Machine-learning estimates, not calculations

* zinc-blende InP, nearest-neighbor pair of substitutional Si on the In sublattice and a N atom occupying a P site: ML-HSE06 binding energy with the Fermi level at the valence band's top -0.09 eV
* beta-Si3N4, B_Si-C_N complex: ML-HSE06 binding energy for B_Si(0) + C_N(+1) → B_Si–C_N(+1) 1.49 eV
* 4H-SiC, nearest-neighbour pair of a vacant Si site and Co on the C sublattice: surrogate HSE06 binding energy evaluated at mid-gap 5 eV
* diamond cubic Si (Fd-3m), Ag in place of one Si atom next to Sb in place of one Si atom: surrogate HSE06 binding energy (attraction positive) for Ag_Si(0) + Sb_Si(+1) → Ag_Si–Sb_Si(+1) 0.32 eV
* bixbyite In2O3, Si_In-Be_i complex: estimated HSE06 binding energy (Fermi level at mid-gap) 0.13 eV
* InGaZnO4 (P2/m), nearest-neighbor pair of substitutional P on the Zn sublattice and In in place of one Zn atom, an ordered alloy: estimated HSE06 binding energy associated with In_Zn(+1) + P_Zn(+3) → In_Zn–P_Zn(+4) -0.99 eV
* theta-Al2O3, nearest-neighbour pair of K substituting for Al and a single Sb atom replacing Al: ML-predicted HSE06 binding energy for E_F pinned at the conduction band's bottom -0.25 eV
* monoclinic HfO2, nearest-neighbor pair of a Hf_i interstitial and an Ag_Hf substitution: estimated HSE06 (remark: shallow levels aren't counted) thermodynamic charge transition level (+2/+1) from the valence band 1.06 eV
* wurtzite ZnO, complex of a Nb atom occupying a Zn site and Sr at a Zn site: ML-HSE06 binding energy of the pair in charge state +3 0.11 eV
* BeO (P63mc), migration of interstitial Se, wurtzite, charge -2: ML-estimated HSE06 migration barrier 2.26 eV
* rock-salt MgO, Se_O substitution paired with an Y_Mg substitution: ML-predicted HSE06 binding energy (positive if they attract) (Se_O(0) + Y_Mg(0) + e⁻ → Se_O–Y_Mg(-1)) 0.31 eV
* wurtzite GaN, one Sr atom in place of a host Ga atom in the first coordination shell of O on the N sublattice: surrogate HSE06 energy released by the reaction O_N(+1) + Sr_Ga(-1) → O_N–Sr_Ga(0) 1.26 eV
* zircon, ZrSiO4, +1 state of mobile interstitial Al: ML-predicted HSE06 kinetic barrier to long-range diffusion 1.31 eV
* 2H-WSe2, complex of substitutional Ti on the W sublattice and a V_Se vacancy: ML-HSE06 (remark: shallow levels aren't counted) ε(0/-1) referenced to the valence band edge 0.21 eV
* HfZrO4 (Pc), Ta on Hf's site next to Zn on Zr's site, an ordered alloy: estimated HSE06 binding energy (positive if they attract) (Ta_Hf(-1) + Zn_Zr(-2) → Ta_Hf–Zn_Zr(-3)) 0 eV
* rutile SnO2, nearest-neighbor pair of La replacing a Sn atom and a Cu_Sn substitution: surrogate HSE06 binding energy (attraction positive) for Cu_Sn(+1) + La_Sn(0) → Cu_Sn–La_Sn(+1) 1.37 eV
* ZrO2, +2 state of Nb on interstitial sites, monoclinic: surrogate r2SCAN migration enthalpy 2.55 eV
* cubic BAs (F-43m), H_i-K_i pair: ML-estimated HSE06 binding energy of the complex formed via H_i(-1) + K_i(+1) → H_i–K_i(0) 1.06 eV
* rutile TiO2 (P42/mnm), 1NN complex of a single K atom replacing Ti with P on the Ti sublattice: surrogate HSE06 E_B (neutral) 3.31 eV
* BN (F-43m), nearest-neighbour pair of S substituting for N and a single Ni atom replacing B: ML-predicted HSE06 binding energy of the +1 complex 0.41 eV
* bulk 2H-MoS2, Al_Mo-N_S pair: estimated HSE06 (remark: shallow levels aren't counted) E(0/-1) − E_VBM 0.15 eV
* bixbyite Sc2O3, single Al atom replacing Sc immediately neighbouring the C-on-O substitution: surrogate HSE06 (remark: shallow levels aren't counted) -1/-2 level, VBM-referenced 3.63 eV
* α-quartz SiO2 (P3221), interstitial Cu next to interstitial K: ML-HSE06 energy gain upon Cu_i(-1) + K_i(-1) → Cu_i–K_i(-2) 0.01 eV
* CaF2 (Fm-3m), B on Ca's site next to a vacancy of Ca: ML-HSE06 association energy for B_Ca(+1) + v_Ca(+1) → B_Ca–v_Ca(+2) 0.56 eV